titanium tantalum platinum carbide TiTaPtC (Cm, No. 8) by ML-r2SCAN meta-GGA => K0 231 GPa